Calculated results with some random noise added

When diffusion of interstitial Br in garnet Y₃Al₅O₁₂ (Ia3̄d, No. 230) (charge state -1) is calculated with approximate hybrid DFT (HSE06) (remark: In r2SCAN a form with the displaced host atom further from the guest, or the host further rearranged, lies up to 0.9 eV below the lowest compact form), the migration barrier in all three dimensions is 0.65 eV.
When Cd(Ga)-V(Ga) in wurtzite GaN (P6₃mc, No. 186) is calculated with approximate hybrid DFT (HSE06) (remark: Cd_Ga–v_Ga(+2) can rearrange into a lower defect; the host may rearrange around Cd_Ga–v_Ga(+2); Cd_Ga–v_Ga(+1) can rearrange into a lower defect; the host may rearrange around Cd_Ga–v_Ga(+1); Cd_Ga–v_Ga can rearrange into a lower defect), the (+2/+1) CTL above the VBM is 0.24 eV.
We ran approximate hybrid DFT (HSE06) on P(Si)-Nᵢ in 4H-SiC (remark: N_i can rearrange into a lower defect) and found that its E_bind for p-type limit, EF = Ev (> 0 is attractive) is -0.22 eV.
We ran approximate hybrid DFT (HSE06) on Cl on O's site next to interstitial H in monoclinic ZrO2 (P21/c) (remark: the host may rearrange around Cl_O(+3)) and found that its E_bind for Cl(O)••• + Hᵢ• → (Cl(O)-Hᵢ)•••• (> 0 is attractive) is -0.37 eV.
We ran approximate hybrid DFT (HSE06) on Li on Ga's site next to a vacancy of O in β-Ga2O3 (C2/m) and found that its (+2/+1) CTL below the CBM is 3.9 eV.
When P(Si)-Si(N) in β-Si₃N₄ is calculated with approximate hybrid DFT (HSE06) (remark: P_Si–Si_N(0) can rearrange into a lower defect; P_Si–Si_N can rearrange into a lower defect), the E_bind for neutral pair from neutral constituents (> 0 is attractive) is 4.86 eV.
We ran approximate hybrid DFT (HSE06) on Hᵢ-Hᵢ in rutile GeO₂ (P4₂/mnm, No. 136) and found that its E_bind for neutral pair from neutral constituents (> 0 is attractive) is -0.12 eV.
When diffusion of interstitial Sn in bixbyite Sc₂O₃ (Ia3̄, No. 206) (charge state +4) is calculated with approximate DFT (r2SCAN), the migration barrier in all three dimensions is 2.86 eV.